# Values estimated by a neural network for real and hypothetical materials

Sb2P3N7 (C2/c) by ML-r²SCAN+rVV10 -> static dielectric constant κ 18.2
In4CaO7 (C2/c) by ML-r²SCAN -> shear modulus 24.2 GPa
Pt3Ga/GaSb (110) stack by ML-r²SCAN -> interface energy E_int 0.07 J m-2
Ba3SrPt2F2 (P4/mmm) by ML-r²SCAN+rVV10 -> formation energy per atom -2.05 eV atom⁻¹